Rough figures, taken from calculations and perturbed at random

| formula | space group | case | theory | binding energy of the complex for neutral defects (energy cost of separating the pair) [eV] |
|---|---|---|---|---|
| 4H-SiC | P63mc | Mg on Si's site next to interstitial H | approximate HSE | 3.34 |